amorphous Si86Pd14 oxynitride with 37% N by ML-r2SCAN+rVV10 (remark: a learned potential made the glass) -> mass density ρ_m 3.05 g/cm3
NiP2O6 [C2/c] by ML-r2SCAN+U and HSE06 -> static dielectric constant κ 5.55